Machine-learning estimates, not calculations

Pnnm CuSe2(010) on F-43m InP(110) | estimated r2SCAN+rVV10 (remark: this method failed a lab check: work of separation) | work of separation: 0.49 J/m²